Surrogate-model predictions for known or invented materials (not first-principles results):

ML-r2SCAN with HSE06 band edges predicts that Zr_Y in yttrium(III) oxide (Y2O3) in #206 (remark: further charges may be stable) has a transition level above valence band (+1/0) of 4.88 eV.

ML-HSE06 predicts that Al_Mg in Mg2SeS in #156 (remark: further charges may be stable) has a transition level above valence band (+1/0) of 3.68 eV.

ML-HSE06 gives Co_Cu in copper silver sulfide (AgCuS) in #62 (remark: further charges may be stable) a transition level above valence band (+1/0) of 0.34 eV.

ML-r2SCAN with HSE06 band edges predicts that Mo on V's site in BaV2IrO8 in P21/c (remark: further charges may be stable) has a transition level above valence band (+1/0) of 1.53 eV.

ML-r2SCAN with HSE06 band edges gives V_O in copper(II) selenite (CuSeO3) in #62 (remark: further charges may be stable) a transition level above valence band (+1/0) of 1.41 eV.

ML-r2SCAN with HSE06 band edges gives F on O's site in Mg2GeO4 in Pnma (remark: further charges may be stable) a transition level above valence band (+1/0) of 4.24 eV.

ML-r2SCAN with HSE06 band edges gives interstitial Si in Ca2SiS4 in Pnma (remark: further charges may be stable) a transition level above valence band (+1/0) of 2.03 eV.

ML-HSE06 predicts that In_Al in aluminum orthophosphate (AlPO4) in #152 (remark: further charges may be stable) has a transition level above valence band (+1/0) of 0.90 eV.

ML-r2SCAN with HSE06 band edges predicts that Cl_O in aluminum orthovanadate (AlVO4) in #2 (remark: further charges may be stable) has a transition level above valence band (+1/0) of 2.89 eV.

ML-HSE06 gives V_Fe in LiMgNiFeO4 in #119 (remark: further charges may be stable) a transition level above valence band (+1/0) of 0.54 eV.

ML-DD-RSH-CAM predicts that V_C in TmAl3C3 in #194 (remark: further charges may be stable; 4f levels left out) has a transition level above valence band (+1/0) of 0.65 eV.

ML-HSE06 predicts that Fr_i in Fr2MnH5 in #107 (remark: further charges may be stable) has a transition level above valence band (+1/0) of 2.72 eV.

ML-HSE06 predicts that Bi on Cd's site in Cd3SiO5 in P4/nmm (remark: further charges may be stable) has a transition level above valence band (+1/0) of 2.55 eV.

ML-r2SCAN+rVV10 with HSE06 band edges gives Sb on Se's site in In2Se5 in I4/m (remark: further charges may be stable) a transition level above valence band (+1/0) of 0.81 eV.

ML-r2SCAN+rVV10 with HSE06 band edges gives Ni_Cd in HgCd3Te4 in #121 (remark: further charges may be stable) a transition level above valence band (+1/0) of 0.06 eV.

ML-r2SCAN with HSE06 band edges gives Si_Ga in GaAlP2 in #115 (remark: further charges may be stable) a transition level above valence band (+1/0) of 2.20 eV.

ML-HSE06 gives N_O in MgZn7O8 in #156 (remark: further charges may be stable) a transition level above valence band (+1/0) of 0.37 eV.

ML-HSE06 predicts that Hf on Y's site in YNbO4 in I41/a (remark: further charges may be stable) has a transition level above valence band (+1/0) of 4.52 eV.

ML-HSE06 predicts that Se_P in BaGe2P2 in #105 (remark: further charges may be stable) has a transition level above valence band (+1/0) of 1.22 eV.

ML-HSE06 gives V_As in SrSi7As10 in #1 (remark: further charges may be stable) a transition level above valence band (+1/0) of 0.61 eV.

ML-r2SCAN with HSE06 band edges gives Nb_Zr in SrZr4(PO4)6 in #148 (remark: further charges may be stable) a transition level above valence band (+1/0) of 4.09 eV.

ML-HSE06 predicts that V_N in Sr2MgNSb in #36 (remark: further charges may be stable) has a transition level above valence band (+1/0) of 1.32 eV.

ML-r2SCAN with HSE06 band edges gives V_O in Ti9GeO20 in #12 (remark: further charges may be stable) a transition level above valence band (+1/0) of 3.45 eV.

ML-HSE06 predicts that Er_Mg in orthorhombic magnesium tin nitride (remark: further charges may be stable; 4f levels left out) has a transition level above valence band (+1/0) of 2.27 eV.